Q: What does ML-DFT-r2SCAN give for Rh₃Pd₂Sc₅Ba₃ (I4/mcm)?
A: The minimum plasma frequency is 1.81 eV.

Task: estimate the ML-r2SCAN+rVV10 with HSE06 band edges result for face-centered cubic Au(110) on top of orthorhombic BaCl₂(101) (remark: this method failed a lab check).
Answer: Schottky barrier to the valence band 3.49 eV

Q: What does ML-DFT-r2SCAN give for Zn₂Rh₄La (P6/mmm)?
A: The Im ε_inter at ħω = 2 eV is 22.0.

Q: What does ML-r2SCAN+U+rVV10 shifted to the HSE06 gap give for C₃H₄ScO₅ (Pc)?
A: The long-wavelength birefringence is 0.066.

Task: estimate the ML-r2SCAN+rVV10 shifted to the HSE06 gap result for Pb₂KCsBr₆ (R3).
Answer: direct absorption onset at α = 10 μm⁻¹ 3.70 eV

Q: What does ML-DFT-r2SCAN give for V₂BiGe₃ (P4/mmm)?
A: The lowest bare plasma energy over all polarisations is 1.92 eV.

Task: estimate the ML-DFT-PBEsol result for Os₃In₅Hf₃Ba (Fd-3m).
Answer: net magnetization 0.000 μB per atom

Q: What does ML-r2SCAN+rVV10 give for Bi₂SrTe₄ (Cmcm)?
A: The band gap pressure coefficient is -2 meV/GPa.

Task: estimate the ML-DFT-r2SCAN result for Zn2Hg3S5 (P-4m2).
Answer: band gap pressure coefficient 30 meV/GPa

Q: What does ML-r2SCAN+rVV10 give for Au₄Cs₈HCl₃ (C2/c)?
A: The valence-band separation E_v1 − E_v2 is 0.118 eV.

Q: What does ML-DFT-r2SCAN give for AmSc2O4I (P4/mmm)?
A: The effective longitudinal optical phonon frequency is 48.2 meV.

Q: What does ML-DFT-r2SCAN give for Co₃Si₇Sn₆ (Im-3m)?
A: The Θ_D is 354 K.